Machine-learning estimates, not calculations

compound & space group & case & method & result \\
\hline
gallium nitride & - & complex of a vanadium interstitial and Ca on the Ga site & estimated HSE06 & pair binding energy for $\mathrm{Ca_{Ga}}^{-1}$ + $\mathrm{vanadium_{i}}^{+2}$ → ($\mathrm{Ca_{Ga}}$–$\mathrm{vanadium_{i}}$)$^{+1}$ (> 0 is attractive) 1.4 eV \\
beta-gallium oxide & C2/m & $\mathrm{F_{i}}$-$\mathrm{Ca_{Ga}}$ complex & ML-estimated HSE06 & pair binding energy for $\mathrm{Ca_{Ga}}^{-1}$ + $\mathrm{F_{i}}^{-1}$ → ($\mathrm{Ca_{Ga}}$–$\mathrm{F_{i}}$)$^{-2}$ (> 0 is attractive) 0.27 eV \\
2H-tungsten diselenide & - & complex of a vanadium interstitial and Nb on the W site & ML-predicted HSE06 & pair binding energy for neutral pair from neutral constituents (> 0 is attractive) 1.81 eV \\
alpha-quartz silica & P3$_2$21 & $\mathrm{C_{i}}$-$\mathrm{Ge_{Si}}$ complex & surrogate HSE06 & pair binding energy for neutral pair from neutral constituents (> 0 is attractive) 0.55 eV \\
3C-silicon carbide & - & $\mathrm{Cu_{i}}$-$\mathrm{S_{C}}$ complex & estimated HSE06 & pair binding energy for Fermi level at the valence band maximum (> 0 is attractive) -0.9 eV \\
m-zirconia & - & $\mathrm{Fe_{Zr}}$-$\mathrm{Be_{Zr}}$ complex & ML-estimated HSE06 & pair binding energy for neutral pair from neutral constituents (> 0 is attractive) 0.8 eV \\
IGZO & P2/m & $\mathrm{Y_{In}}$-$\mathrm{Nb_{Zn}}$ complex, chemically ordered alloy & ML-HSE06 & pair binding energy for $\mathrm{Nb_{Zn}}^{+1}$ + $\mathrm{Y_{In}}^{0}$ → ($\mathrm{Nb_{Zn}}$–$\mathrm{Y_{In}}$)$^{+1}$ (> 0 is attractive) 0.12 eV \\
monoclinic hafnium oxide & - & $\mathrm{v_{Hf}}$-$\mathrm{Na_{Hf}}$ complex & ML-predicted HSE06 & pair binding energy for $\mathrm{Na_{Hf}}^{-3}$ + $\mathrm{v_{Hf}}^{-4}$ → ($\mathrm{Na_{Hf}}$–$\mathrm{v_{Hf}}$)$^{-7}$ (> 0 is attractive) -1.63 eV \\
beta-silicon nitride & - & $\mathrm{C_{Si}}$-$\mathrm{As_{N}}$ complex & ML-HSE06 & pair binding energy for $\mathrm{As_{N}}^{0}$ + $\mathrm{C_{Si}}^{-1}$ → ($\mathrm{As_{N}}$–$\mathrm{C_{Si}}$)$^{-1}$ (> 0 is attractive) 2.46 eV \\
wurtzite ZnO & P63mc & Be on Zn's site next to interstitial F & ML-predicted HSE06 & pair binding energy for neutral pair from neutral constituents (> 0 is attractive) 0.66 eV \\
aluminum nitride & - & $\mathrm{N_{i}}$-$\mathrm{Mn_{Al}}$ complex & estimated HSE06 & pair binding energy for $\mathrm{Mn_{Al}}^{-1}$ + $\mathrm{N_{i}}^{-1}$ → ($\mathrm{Mn_{Al}}$–$\mathrm{N_{i}}$)$^{-2}$ (> 0 is attractive) 0.09 eV \\
hexagonal La2O3 & P-3m1 & Sn on La's site next to a vacancy of La & estimated HSE06 & pair binding energy for $\mathrm{Sn_{La}}^{-3}$ + $\mathrm{v_{La}}^{-3}$ → ($\mathrm{Sn_{La}}$–$\mathrm{v_{La}}$)$^{-6}$ (> 0 is attractive) -0.8 eV \\
germanium & - & $\mathrm{Ni_{Ge}}$-$\mathrm{N_{Ge}}$ complex & estimated HSE06 & pair binding energy for Fermi level at the valence band maximum (> 0 is attractive) 0.94 eV \\
disilicon dinitride oxide & Cmc2$_1$ & $\mathrm{Te_{N}}$-$\mathrm{N_{O}}$ complex & ML-estimated HSE06 & pair binding energy for neutral pair from neutral constituents (> 0 is attractive) 4.06 eV \\
HfZrO4 & Pc & W on Zr's site next to interstitial Co, an ordered alloy & estimated HSE06 & pair binding energy for neutral pair from neutral constituents (> 0 is attractive) 0.49 eV \\
bixbyite indium oxide & - & $\mathrm{v_{O}}$-$\mathrm{Ca_{In}}$ complex & ML-estimated HSE06 & pair binding energy for neutral pair from neutral constituents (> 0 is attractive) 2.93 eV \\